Surrogate-model predictions (not first-principles results):

an ML model of the study of a defect (r2SCAN, against HSE06's band edges, with one trapped carrier's self-interaction removed) run on tetragonal AlRbTe2 (space group I-42d), Be on the Al site (remark: further charges may be stable) finished: defect formation energy for a midgap Fermi level, minimized over the allowed atomic chemical potentials = 0.01 eV
an ML model of the study of a defect (r2SCAN, against HSE06's band edges) run on SnGe2Si (space group I-42d), interstitial H (remark: further charges may be stable) finished: defect formation energy for a midgap Fermi level, minimized over the allowed atomic chemical potentials = 1.88 eV
ML-r2SCAN with HSE06 band edges run on orthorhombic C10H14 (space group Pnnm), C monovacancy, under the most favorable growth conditions for the defect (remark: further charges may be stable) finished: energy of defect formation with the Fermi level at the gap centre = 0.93 eV
an ML model of the study of a defect (r2SCAN, against HSE06's band edges) run on Pb2ZrTiO6 (space group I4mm), Bi on Pb's site (remark: further charges may be stable) finished: defect formation energy for a midgap Fermi level, minimized over the allowed atomic chemical potentials = -0.12 eV
ML-r2SCAN with HSE06 band edges run on rhombohedral TiCaN2 (space group R-3m), Dy on the Ca site, under the most favorable growth conditions for the defect (remark: further charges may be stable) finished: energy of defect formation with the Fermi level at the gap centre = -0.64 eV
ML-r2SCAN with HSE06 band edges run on orthorhombic ScYO3 (space group Pnma), Sc on the Y site, under the most favorable growth conditions for the defect (remark: further charges may be stable) finished: energy of defect formation with the Fermi level at the gap centre = 0.65 eV
ML-r2SCAN+rVV10 with HSE06 band edges run on trigonal Ca2SiS4 (space group P-3m1), Si self-interstitial, under the most favorable growth conditions for the defect (remark: further charges may be stable) finished: energy of defect formation with the Fermi level at the gap centre = 3.15 eV
ML-r2SCAN with HSE06 band edges run on trigonal ZnMgO2 (space group P3m1), Li on the Mg site, under the most favorable growth conditions for the defect (remark: further charges may be stable) finished: energy of defect formation with the Fermi level at the gap centre = 0.62 eV
ML-r2SCAN with HSE06 band edges run on triclinic CdGe2O5 (space group P-1), Ge monovacancy, under the most favorable growth conditions for the defect (remark: further charges may be stable) finished: energy of defect formation with the Fermi level at the gap centre = 6.02 eV
an ML model of the study of a defect (r2SCAN, against HSE06's band edges) run on monoclinic ZnHgAs4 (space group Pc), N at an interstitial site (remark: further charges may be stable) finished: defect formation energy for a midgap Fermi level, minimized over the allowed atomic chemical potentials = 3.38 eV
ML-r2SCAN with HSE06 band edges run on cubic Al3InAs4 (space group P-43m), O on the As site, under the most favorable growth conditions for the defect (remark: further charges may be stable) finished: energy of defect formation with the Fermi level at the gap centre = 2.84 eV
an ML model of the study of a defect (r2SCAN+rVV10, against HSE06's band edges) run on triclinic SnIn5Sb3Te (space group P1), Cd at an interstitial site (remark: further charges may be stable) finished: defect formation energy for a midgap Fermi level, minimized over the allowed atomic chemical potentials = 1.15 eV
an ML model of the study of a defect (r2SCAN+rVV10, against HSE06's band edges) run on HgS (space group P3221), As on S's site (remark: further charges may be stable) finished: defect formation energy for a midgap Fermi level, minimized over the allowed atomic chemical potentials = 0.75 eV
an ML model of the study of a defect (r2SCAN, against HSE06's band edges) run on orthorhombic SmCsGeS4 (space group P2_12_12_1), Ba on the Cs site (remark: further charges may be stable) finished: defect formation energy for a midgap Fermi level, minimized over the allowed atomic chemical potentials = 0.47 eV
ML-r2SCAN+rVV10 with HSE06 band edges run on cubic InP (space group F-43m), Rh on the P site, under the most favorable growth conditions for the defect (remark: further charges may be stable) finished: energy of defect formation with the Fermi level at the gap centre = 2.38 eV
ML-r2SCAN with HSE06 band edges run on rhombohedral Ba7ZrB6O18 (space group R-3), Se on the O site, under the most favorable growth conditions for the defect (remark: further charges may be stable) finished: energy of defect formation with the Fermi level at the gap centre = 1.52 eV
ML-r2SCAN with HSE06 band edges run on monoclinic Bi3ScY4O12 (space group P2/m), Cl on the O site, under the most favorable growth conditions for the defect (remark: further charges may be stable) finished: energy of defect formation with the Fermi level at the gap centre = 2.02 eV
ML-r2SCAN with HSE06 band edges run on tetragonal CaSe3 (space group P-42_1m), Se monovacancy, under the most favorable growth conditions for the defect (remark: further charges may be stable) finished: energy of defect formation with the Fermi level at the gap centre = 0.80 eV
an ML model of the study of a defect (r2SCAN, against HSE06's band edges) run on Y2SiO5 (space group C2/c), interstitial Au (remark: further charges may be stable) finished: defect formation energy for a midgap Fermi level, minimized over the allowed atomic chemical potentials = 3.39 eV
an ML model of the study of a defect (r2SCAN, against HSE06's band edges, with one trapped carrier's self-interaction removed) run on hexagonal Be4Se3S (space group P6_3mc), vanadium on the Se site (remark: further charges may be stable) finished: defect formation energy for a midgap Fermi level, minimized over the allowed atomic chemical potentials = 3.02 eV
ML-r2SCAN+rVV10 with HSE06 band edges run on CuGa5S8 (space group C2), Co on Cu's site, in the growth that favours it most (remark: further charges may be stable) finished: energy of defect formation with the Fermi level at the gap centre = 0.13 eV
an ML model of the study of a defect (r2SCAN+rVV10, against HSE06's band edges) run on PbS (space group Pnma), interstitial H (remark: further charges may be stable) finished: defect formation energy for a midgap Fermi level, minimized over the allowed atomic chemical potentials = 1.14 eV
ML-r2SCAN with HSE06 band edges run on trigonal Y4La2S9 (space group P-3c1), La on the Y site, under the most favorable growth conditions for the defect (remark: further charges may be stable) finished: energy of defect formation with the Fermi level at the gap centre = 0.21 eV
an ML model of the study of a defect (r2SCAN, against HSE06's band edges) run on monoclinic As2TeS2 (space group C2/c), Te on the S site (remark: further charges may be stable) finished: defect formation energy for a midgap Fermi level, minimized over the allowed atomic chemical potentials = 0.07 eV